Surrogate-model predictions

NbO (100) (Pm-3m) on a NdCd (100) (Pm-3m) substrate was studied in ML-estimated r2SCAN+rVV10, where its work per unit area to separate the interface into two free surfaces equals 2.72 J m⁻².
Within ML-estimated r2SCAN+rVV10, Co2Al9 (001) (P2_1/c) on a TaP (101) (I4_1md) substrate is found to have a work per unit area to separate the interface into two free surfaces of 3.23 J m⁻².